Machine-learning estimates, not calculations

ML-predicted r2SCAN+rVV10 run on Cmcm Nb2B3(010) on Pnma AlO2H(100) (remark: this method failed a lab check: work of separation) finished: work of separation = 0.6 J/m²
ML-predicted r2SCAN+rVV10 run on Pnma Cr3C2(100) on I4/mmm Y2BiO2(001) finished: work of separation = 2.7 J/m²
ML-predicted r2SCAN+rVV10 run on gold(111) bonded to Si-terminated cobalt monosilicide (111) (remark: this method has passed no lab check, and failed one on pairs that react) finished: work of separation = 2.7 J/m²
ML-predicted r2SCAN+rVV10 run on film of hexagonal cadmium(0001) on tetragonal Nb3B2(100) finished: work of separation = 2.3 J/m²
ML-predicted r2SCAN+rVV10 run on film of tetragonal pentatungsten trisilicide (110) on cubic LaPt2(110) finished: work of separation = 3.4 J/m²
ML-predicted r2SCAN+rVV10 run on film of orthorhombic Nb2B3(010) on cubic Laves phase PrPt2(110) finished: work of separation = 3.7 J/m²
ML-predicted r2SCAN+rVV10 run on film of hexagonal Sc5Ge3(10-10) on hexagonal niobium nitride (10-11) finished: work of separation = 3.5 J/m²
ML-predicted r2SCAN+rVV10 run on P4/mmm MnAl(201) on P63/mmc LiNbO2(0001) (remark: this method failed a lab check: work of separation) finished: work of separation = 1.2 J/m²
ML-predicted r2SCAN+rVV10 run on film of tetragonal Ba2Nb5O9(001) on face-centered cubic silver(111) finished: work of separation = 1.1 J/m²
ML-predicted r2SCAN+rVV10 run on Cmcm BaPd(010) on I23 Bi12SiO20(100) (remark: this method failed a lab check: work of separation) finished: work of separation = 1.3 J/m²
ML-predicted r2SCAN+rVV10 run on film of α-Ti3SiC2(10-12) on tetragonal Ag2BaGeS4(110) (remark: this method failed a lab check: work of separation) finished: work of separation = 1.6 J/m²
ML-predicted r2SCAN+rVV10 run on film of antiperovskite Ti3AlC(100) on CsCl-type TbZn(100) finished: work of separation = 3.1 J/m²
ML-predicted r2SCAN+rVV10 run on film of cubic lutetium monosulfide (100) on tetragonal iron platinum (101) finished: work of separation = 2.5 J/m²
ML-predicted r2SCAN+rVV10 run on film of orthorhombic Cu2SnTe3(121) on tetragonal tantalum dioxide (101) finished: work of separation = 1.2 J/m²
ML-predicted r2SCAN+rVV10 run on Pm-3m MgAg(100) on I-42d CaGeN2(001) (remark: this method failed a lab check: work of separation) finished: work of separation = 1.7 J/m²
ML-predicted r2SCAN+rVV10 run on film of NaCl-type terbium monotelluride (100) on tetragonal Ba2HfS4(001) (remark: this method failed a lab check: work of separation) finished: work of separation = 0.5 J/m²